# Machine-learning estimates for possibly hypothetical materials (not first-principles results)

| crystal | space group | functional | excess of the least direct gap over the band gap by DD-r2SCANH [eV] |
|---|---|---|---|
| AgScO2 | No. 141 | ML-DD-r2SCANH | 0.530 |